Surrogate-model predictions

We ran surrogate r2SCAN on In migration by the interstitial mechanism in WSe2 [P63/mmc] (bulk 2H, charge +1) and found that its energy barrier for diffusion (excluding formation) is 1.51 eV. When Sn atom at an interstitial site carrying total charge 0 in Si2N2O [Cmc21] (orthorhombic) is calculated with ML-estimated r2SCAN, the energy barrier for diffusion (excluding formation) is 0.86 eV. We ran estimated r2SCAN on K_Si + V_Si complex in TiSi2 [Fddd] (C54) and found that its activation energy for migration is 1.94 eV. When the -5 state of Y on Ti moving with a neighbouring V_Ti in rutile TiO2 is calculated with ML-estimated r2SCAN, the kinetic barrier to long-range diffusion is 2.04 eV. When substitutional Fe on the Ga sublattice diffusing with a Ga vacancy carrying total charge -2 in GaAs [F-43m] (zinc-blende) is calculated with ML-r2SCAN, the diffusion barrier is 2.04 eV. When N(C) diffusing via V(C) [-1] in SiC [F-43m] (3C) is calculated with estimated HSE06, the diffusion barrier is 3.86 eV. We ran ML-predicted r2SCAN on Hf_C bound to a nearest-neighbour C vacancy in charge state +2 in C [Fd-3m] (diamond-cubic) and found that its activation energy for migration is 7.64 eV. We ran ML-estimated HSE06 on Co_int carrying total charge 0 in Ga2O3 (β-phase) and found that its hopping barrier for long-range diffusion is 0.1 eV. When interstitially diffusing Cu in the -1 charge state in BN (hexagonal) is calculated with ML-predicted r2SCAN, the kinetic barrier to long-range diffusion is 0.16 eV. When the +1 state of the N_O–V_O complex in monoclinic HfO2 is calculated with estimated r2SCAN, the migration barrier is 2.27 eV. We ran ML-r2SCAN on interstitially diffusing Ge in the 0 charge state in zinc-blende GaP and found that its long-range migration barrier is 0.77 eV. When Cu(i) carrying total charge +2 in Sc2O3 [Ia-3] (bixbyite) is calculated with ML-predicted r2SCAN, the long-range migration barrier is 1.11 eV. We ran ML-r2SCAN on vacancy-assisted I on O sites (with V_O) carrying total charge +3 in monoclinic ZrO2 and found that its long-range migration barrier is 2.64 eV. We ran surrogate HSE06 on the -4 state of Ti_B bound to a nearest-neighbour B vacancy in BAs [F-43m] (zinc-blende) and found that its migration enthalpy is 3.77 eV. When ruthenium hopping via vacancies in Si [Fd-3m] (diamond-cubic, on Si's site, paired with a vacancy of Si, charge -2) is calculated with ML-estimated HSE06, the migration barrier is 1.82 eV. When mobile interstitial Zr, q = +2 in CaF2 (fluorite-type) is calculated with estimated HSE06, the migration energy is 2.16 eV.